Properties predicted by machine learning:

YPt2Sn in I41/amd, (1 1 2) face; ML-DFT (r2SCAN); workfunction: 3.92 eV
Mo3Al2C (110) on top of AlN (10-10); ML-r2SCAN+rVV10 with HSE06 band edges (remark: this method failed a lab check); electron barrier height: 2.62 eV